Surrogate-model predictions for materials that may not exist

With ML-r²SCAN, we obtain for Hf2Sc4NiSb5Pd4 (space group Cmmm) a heat of formation of -0.92 eV per atom.

Calculations on B2Mo3O12 (space group Pbcn) with ML-r²SCANh yield an ε∞ of 3.18.

With ML-HSE06, we obtain for KCr(C2O4)2·2H2O (space group C2/m) an ε∞ of 2.38.

With ML-r²SCAN, we obtain for ZrHf2N4 (space group I-42d) a heat of formation of -1.79 eV per atom.

Calculations on MnTi3O8 (space group P41) with ML-r²SCAN, quasi-harmonic to first order yield a r²SCAN orientation-averaged coefficient of linear thermal expansion at 300 K of 5.0 ppm/K.

Calculations on NbRb3Te4 (space group I-43m) with ML-r²SCAN+rVV10 yield an estimated electronic band gap of 1.27 eV.

With ML-HSE06, we obtain for the (210) surface of ReK2COBr5 (space group Pnma) (from the bulk band edges) an ionisation energy of 6.37 eV.

With ML-r²SCAN, we obtain for Si3Ba/ZrO2 (remark: a learned potential made the glass; this method failed a lab check) an EWF of 3.57 eV.

With ML-r²SCAN+rVV10, we obtain for Sn6Mo3WSe2 (space group P3m1) a heat of formation of -0.09 eV per atom.

Calculations on 31.8Al2O3-39.2MgO-25.7SiO2-3.4La2O3 glass (mol%) with an ML model of a learned potential yield a dens. of 3.01 g/cm3.

With ML-r²SCAN, we obtain for Ni3PSe2S2 (space group C2) a free-carrier plasma frequency of 1.73 eV.

Calculations on Pd (111) bonded to LaGaO3 (100) with ML-r²SCAN+rVV10 (remark: this method failed a lab check) yield a reversible work per unit area to separate the interface into two free surfaces of 1.42 J m⁻².